ML estimates for known or invented materials (not first-principles results)

Calculations on In as a dilute alloying solute in wolfram (No. 223) with ML-DFT-r2SCAN yield a heat of solution from its element of 1.91 eV.